* Cd1 Mg1 O8 S2 [P4/mnc]: ML-r2SCAN+U ⟨ωph⟩ 494 cm-1